ML-r2SCAN meta-GGA predicts that Co7Mn52Ta8C11 (space group P3m1) has an estimated band gap of 0.00 eV.